{"formula": "SrBiCdFeO6", "sg": "Pc", "xc": "ML-PBEsol+U", "remark": "without LO-TO splitting", "maximum zone-center phonon frequency (no LO-TO splitting) [cm^-1]": 630}
{"formula": "lithium iron aluminum silicide (Li3FeAl9Si5)", "sg": "P-62m", "xc": "ML-r²SCAN", "electrical resistivity at 300 K [μΩ·cm]": 55}